Approximate values: calculated results with some random noise added.

The grain boundary segregation energy per defect obtained with approximate r²SCAN (VASP, on a learned potential's structure, cutoff ev: 450, mesh ang: 32) for a Σ19 grain boundary on the (331) plane of copper with carbon in interstitial hole 1 is -0.8 eV.
Note on cubic CaO (100) deposited on layered perovskite Ca₃Ti₂O₇ (100): Ev(film) - Ev(substrate) with approximate r²SCAN+rVV10 with HSE06 band edges is about 0.0 eV.
For F-terminated diamond (001) with a Co₂Si overlayer (remark: this method failed its lab check), the n-SBH expected from approximate r²SCAN with HSE06 band edges is about 1.7 eV.
Approximate r2SCAN meta-GGA predicts the grain boundary segregation energy per defect for a Σ7 (123) boundary in tungsten with boron occupying interstitial position 1 to be about -3.7 eV.
At the approximate HSE06 hybrid DFT level, the (2+/3+) defect level below the bottom of the conduction band for a pair made of Mg at the Zr position and N at the O position in monoclinic zirconium oxide is about 3.97 eV.
Property: migration barrier height along [1 0 1]; system: Moᵢ migration in monoclinic zirconium oxide (P2₁/c, #14, q=+2, unpaired electrons: 2) (remark: In HSE06 the form with 0 unpaired electrons is 0.13 eV lower, and its own barrier is 3.35 eV); approximate HSE06 hybrid DFT value: 2.76 eV.
For the Ca(OH)₂/Bi₂Te₂S vdW heterojunction (remark: this method failed a lab check: barrier for holes), we find the approximate r²SCAN+rVV10 with HSE06 band edges Ev(bottom layer) - Ev(top layer) to be 0.4 eV.
Here the Ec(second layer) - Ec(first layer) for β-Al0.25Ga1.75O3/β-Al0.75In0.5Ga0.75O3 on β-Ga2O3(001) is given by approximate dielectric-dependent hybrid+SOC as -0.1 eV.
For a pair made of In at the Hf position and the O vacancy in baddeleyite-type hafnium dioxide, the pair binding energy for In_Hf (q = 0) + V_O (q = +2) → (In_Hf–V_O) (q = +2) (positive if bound) at the approximate PBE0 level of theory is 0.76 eV.
